formula & space group & functional & result \\
\hline
Y4MgBeO8 & P3 & ML-r2SCAN & electron density-of-states effective mass 0.69 mₑ \\
NiSb3Ge2O6 & C2/m & ML-HSE06 & ρ_calc 5.96 g/cm³ \\
SrRuAl4Si2 & P4/mmm & ML-r2SCAN & hydrostatic bulk modulus 94 GPa \\
Fe3Si2Ag3Se3O7 & C2/m & ML-r²SCAN shifted to the HSE06 gap & Δn at 589 nm 0.48 \\
Zr3AuV4 & Pmmn & ML-r2SCAN & K/G 2.65 \\
Hf2Nb2C3 & C2/m & ML-r2SCAN & optical reflectivity R at 450 nm 43.9 % \\
Sc5Ir4Ag & P4/mmm & ML-r2SCAN & imaginary part of the interband dielectric function at 5 eV 15.5 \\
Hf16Zr8Ta3C6O6 & Imm2 & ML-r2SCAN & K/G 1.73 \\
La2Ga3 & Cmce & ML-r2SCAN & bare conduction-electron plasma energy Ep 2.66 eV \\
Ca3Mo2O9 & R-3c & ML-r2SCAN & phonon free energy at 1000 K -230 meV/atom \\
RbClO3 & P2_1/m & ML-r2SCAN & energy offset between the first and second valence bands 0.004 eV \\
La4Ag3Mg & R-3m & ML-r2SCAN & imaginary part of the interband dielectric function at 3 eV 7.73 \\